# Properties predicted by machine learning for materials that may not exist (not simulated directly)

When a neutral Va$_\text{Hg}$ center in YbHgSn in P6$_3$mc, hexagonal (in the mercury-rich limit) is calculated with ML-DFT-r2SCAN, the defect formation energy is 0.5 eV.
When Al on Ta's site in Zn2TaN3 in Cmc21 is calculated with ML-DFT-HSE06 (remark: further charges may be stable), the transition level above valence band (0/-1) is 0.7 eV.
We ran ML-HSE06 + SOC on In$_{0.25}$Al$_{0.3125}$Ga$_{0.4375}$N/In$_x$Al$_{1-x}$N (x = 0.25), pseudomorphic on GaN(0001) (remark: this method failed a lab check) and found that its hole barrier from the first layer into the second is 0.2 eV.
We ran ML-DFT-r2SCAN on the (101) surface of Y$_5$PdPt$_4$ in C2/m, monoclinic and found that its surface energy is 1.1 J/m².